monolayer InSe on a W(110) electrode by ML-r2SCAN+rVV10 → unrelaxed work of separation 4.24 J/m²
CaYSn2SiP3S12 (No. 1) by ML-SCAN → formation energy -0.90 eV per atom
VCu (No. 194), Cu and V on each other's sites, charge: 0 by ML-r2SCAN → energy to exchange two nearby atoms 0.82 eV
SrCa2P2 (No. 164) by ML-r2SCAN → hole mass 1.27 m_e
interface of In0.25Ga0.75As with Al0.3125Ga0.6875As0.375Sb0.625 grown on GaSb(001) by ML-HSE06+SOC (remark: this method failed a lab check) → hole barrier from the first layer into the second -0.09 eV
PdSe2O5 (No. 15), interstitial Li by ML-DD-RSH-CAM (remark: further charges may be stable) → transition level above valence band (+1/0) 3.11 eV
interface of In0.25Ga0.75As0.125P0.875 with AlAs grown on In0.25Al0.75As(001) by ML-HSE06+SOC (remark: this method failed a lab check) → hole barrier from the first layer into the second 0.28 eV
CrAgP2S6 in bilayer form by ML-r2SCAN+rVV10 (remark: this method failed a lab check) → work of separation 0.252 J/m²